Output of a DFT surrogate for materials that may not exist (not simulated directly)

ML-r²SCAN gives Hf2Sc2GePb3S12 (space group C2) a hole mass of 0.9 m_e.
ML-r²SCAN+U+rVV10 gives MnVBr6 (space group P1) a hole mass of 3.2 m_e.
ML-r²SCAN gives Sr2AmSnO6 (space group Fm-3m) a hole mass of 2.0 m_e.
ML-r²SCAN gives Ag2ZnF4 (space group C2/m) a hole mass of 5 m_e.
ML-r²SCAN+U predicts that Fe21Te4Se2I20Cl10 (space group Cc) has a hole mass of 9 m_e.
ML-r²SCAN+U predicts that Mg11V5O16 (space group Pm) has a hole mass of 11 m_e.
ML-r²SCAN gives Pb2NbO2F5 (space group P-1) a hole mass of 2.5 m_e.
ML-r²SCAN predicts that SrCu3Hf4O12 (space group P-42c) has a hole mass of 6 m_e.
ML-r²SCAN predicts that Ba2Sr2Pr2Cu6O13 (space group Fmm2) has a hole mass of 0.7 m_e.
ML-r²SCAN+rVV10 gives RbTl4I5 (space group Immm) a hole mass of 0.6 m_e.
ML-r²SCAN predicts that Nd4Ge5O2S12 (space group P222_1) has a hole mass of 3.0 m_e.
ML-r²SCAN predicts that Ca3TlP4N13 (space group Pmn21) has a hole mass of 2.9 m_e.
ML-r²SCAN+rVV10 predicts that K4La3ScS8 (space group R-3m) has a hole mass of 1.3 m_e.
ML-HSE06 gives V3O5 (space group C2/c) a hole mass of 2.7 m_e.
ML-r²SCAN+rVV10 predicts that NaOH (space group P4/nmm) has a hole mass of 2.9 m_e.
ML-r²SCAN predicts that GaSb3O6 (space group P-1) has a hole mass of 2.5 m_e.
ML-r²SCAN gives K3Cd2ZnF9 (space group P-3m1) a hole mass of 1.3 m_e.
ML-r²SCAN+U+rVV10 predicts that FrFe2Ni2Ir2Cl17 (space group P-1) has a hole mass of 8 m_e.
ML-r²SCAN+U predicts that KGeCl4 (space group C2/c) has a hole mass of 6 m_e.
ML-r²SCAN gives Ca3Hf2SnN6 (space group C2/m) a hole mass of 0.8 m_e.
ML-r²SCAN+rVV10 gives Ca3Pb3N2O4 (space group P4/n) a hole mass of 1.2 m_e.
ML-r²SCAN+U predicts that Li2SnS3 (space group Ama2) has a hole mass of 1.4 m_e.
ML-r²SCAN+U gives Tl3VCo2Sn6Cl24 (space group Cmcm) a hole mass of 6 m_e.
ML-r²SCAN+rVV10 predicts that Fr2AuBr7 (space group I4/mmm) has a hole mass of 1.2 m_e.